Surrogate-model predictions

At the ML-predicted r2SCAN+rVV10 level, monoclinic Ir4Si5(001) on top of orthorhombic Y3Ge5(011) shows a W_sep of 2.56 J/m2.
At the ML-predicted r2SCAN+rVV10 level, orthorhombic Cu3Ge(001) on top of orthorhombic Ir3Si4(100) shows a W_sep of 2.52 J/m2.
According to ML-predicted r2SCAN+rVV10, B1 NdTe(100) on top of stannite-type Cu2CdGeTe4(110) (remark: this method failed a lab check: work of separation) has a W_sep of 0.82 J/m2.
According to ML-predicted r2SCAN+rVV10, Imm2 Cu2SnTe3(010) on P6222 CrSi2(10-10) (remark: this method failed a lab check: work of separation) has a W_sep of 1.83 J/m2.
According to ML-predicted r2SCAN+rVV10, Pm-3m SrMg(110) on P4/nmm NdOCl(001) (remark: this method failed a lab check: work of separation) has a W_sep of 0.44 J/m2.
According to ML-predicted r2SCAN+rVV10, tetragonal ThOTe(001) on top of hexagonal YCuO2(11-20) has a W_sep of 0.42 J/m2.
According to ML-predicted r2SCAN+rVV10, cubic Nb3Sn(110) on top of rhombohedral Ti2O3(01-12) has a W_sep of 2.87 J/m2.
According to ML-predicted r2SCAN+rVV10, orthorhombic FeAl3Si2(100) on top of monoclinic Ga2O3(100) (remark: this method failed a lab check: work of separation) has a W_sep of 0.95 J/m2.